ML-HSE06 hybrid DFT predicts that Hf2GeSe2O10 [I4/mmm] has an estimated min. direct gap of 5.25 eV.
ML-r2SCAN meta-GGA predicts that LiY(SeO4)2 [I-4m2] has an estimated min. direct gap of 4.60 eV.
ML-HSE06 hybrid DFT gives Zn2AgF6 [Cmce] an estimated min. direct gap of 3.02 eV.
ML-r2SCAN+U+rVV10 gives Zn15NiV16O48 [P1] an estimated min. direct gap of 0.82 eV.
ML-r2SCAN+U predicts that CaPtV2O7 [Cc] has an estimated min. direct gap of 1.15 eV.
ML-r2SCAN+rVV10 gives Sr4PdS5 [I4/m] an estimated min. direct gap of 0.93 eV.
ML-r2SCAN meta-GGA gives SrZn3V2O8(OH)2 [R-3m] an estimated min. direct gap of 3.36 eV.
ML-HSE06 hybrid DFT gives K10Ge(PO4)4 [P1] an estimated min. direct gap of 5.27 eV.